Estimated by a model fitted to DFT

Calculations on hexagonal BeO (11-20) grown on trigonal BaMg2Sb2 (10-11) with estimated r2SCAN+rVV10 yield a work of separation of 0.37 J/m². Calculations on β′-NbRu (101) grown on D88 Ti5Si3 (10-11) with estimated r2SCAN+rVV10 yield a work of separation of 4.27 J/m². Calculations on cubic ZnS (111)A grown on β-Mg2Si (111) with estimated r2SCAN+rVV10 yield a work of separation of 1.07 J/m². With estimated r2SCAN+rVV10, we obtain for rhombohedral Ba3W2O9 (11-20) grown on orthorhombic AlTaO4 (001) a work of separation of 0.64 J/m². Calculations on I4/mmm Ca4P2O(001) on Fm-3m NaF(100) with estimated r2SCAN+rVV10 yield a work of separation of 0.63 J/m². With estimated r2SCAN+rVV10, we obtain for rhombohedral KDyS2 (10-11) grown on rhombohedral Sr2NBr (10-11) a work of separation of 0.81 J/m². With estimated r2SCAN+rVV10, we obtain for anti-ThCr2Si2-type La2BiO2 (101) grown on wurtzite-stannite Cu2ZnSiS4 (010) (remark: this method failed a lab check: work of separation) a work of separation of 0.71 J/m². With estimated r2SCAN+rVV10, we obtain for cubic Ge (111) grown on orthorhombic GdAlO3 (001) a work of separation of 0.83 J/m². With estimated r2SCAN+rVV10, we obtain for Pm-3m HoRh(100) on Pca21 ZrO2(100) (remark: this method failed a lab check: work of separation) a work of separation of 2.05 J/m². With estimated r2SCAN+rVV10, we obtain for hexagonal Hf5Si3 (0001) grown on cubic ZrRh3 (100) a work of separation of 5.45 J/m². Calculations on hexagonal Ni3N (0001) grown on tetragonal CuAu (110) with estimated r2SCAN+rVV10 yield a work of separation of 3.61 J/m². With estimated r2SCAN+rVV10, we obtain for pyrite-type CuS2 (100) grown on orthorhombic V2B3 (010) a work of separation of 4.37 J/m². With estimated r2SCAN+rVV10, we obtain for hexagonal Sr (10-11) grown on tetragonal Ta2B (001) a work of separation of 2.11 J/m². With estimated r2SCAN+rVV10, we obtain for cubic PbS (100) grown on orthorhombic Zn2SnO4 (010) [spinel (110)] a work of separation of 1.12 J/m². With estimated r2SCAN+rVV10, we obtain for hexagonal TaSi2 (10-10) grown on orthorhombic YGe3 (010) a work of separation of 2.98 J/m². With estimated r2SCAN+rVV10, we obtain for Pm-3m LuPd(111) on R-3c Al2O3(0001) (remark: this method failed a lab check: work of separation) a work of separation of 3.29 J/m².